Estimates from a network trained on simulations (not first-principles results).

## YIn2Bi2Te (P63/mmc), (10-12) surface
ML-r²SCAN results
work function: 4.1 eV

## barium copper germanide (BaCuGe) (P2$_1$3), (2 0 1) surface plane
ML-r2SCAN+rVV10 results
work function: 3.1 eV

## sodium magnesium zinc antimonide (Na$_2$MgZnSb$_2$) (Ibam), (1 1 0) surface plane, from the bulk band edges
ML-r²SCAN results
ionization potential: 3.4 eV

## Cu-Ir-Ga compound CuIrGa (Pnma)
ML-GGA-PBEsol results
formation energy: -0.2 eV/atom

## Ag1 K2 S2 Sb1 Se2 (Pnn2), Se self-interstitial, at the chemical potential limit most favorable to the defect
ML-r2SCAN+rVV10 with HSE06 band edges results
remark: further charges may be stable
formation energy with Fermi level in mid gap: 0.9 eV

## Ba-Ca-Cu compound BaCa$_4$Cu (Pmma)
ML-r²SCAN results
predicted band gap: 0.0 eV

## barium radium terbium oxide (BaRaTb$_4$O$_8$) (C2)
ML-r²SCAN results
formation energy: -3.5 eV/atom

## Zn$_{0.875}$Cd$_{0.125}$O–Ga$_{0.6875}$Al$_{0.3125}$N heterointerface on Al$_{0.625}$Ga$_{0.375}$N(0001)
ML-HSE06 + SOC results
remark: this method failed a lab check
electron barrier from the first layer into the second: 1.1 eV

## ScAl3Se6 (P2/m)
ML-HSE results
predicted band gap: 2.0 eV

## potassium gallium indium telluride (K$_2$GaInTe$_4$) (I$\bar{4}$), Te antisite on the Ga site
ML-HSE results
remark: further charges may be stable
transition level above valence band (0/-1): 1.0 eV

## RbKHf4W4AlN (P2/m)
ML-r²SCAN results
predicted band gap: 0.0 eV

## copper manganese oxide (Cu$_2$Mn$_3$O$_8$) (C2/m), (1 0 0) surface plane, from the bulk band edges
ML-r²SCAN results
ionization potential: 6.2 eV

## Al2 N4 Si1 Zn1 (Cm)
ML-evGW0 results
predicted band gap: 5.6 eV

## As7 Cs21 Sr8 Te8 (P$\bar{3}$m1), As vacancy
ML-r2SCAN with HSE06 band edges results
remark: further charges may be stable
transition level above valence band (+1/0): 1.6 eV

## Au1 Pt4 Sc7 Y1 Zn7 (Pm)
ML-r²SCAN results
bulk modulus: 105 GPa

## ZnCr2Se4 (Fd-3m)
ML-r²SCAN results
remark: without LO-TO splitting
highest zone-center phonon: 297 cm-1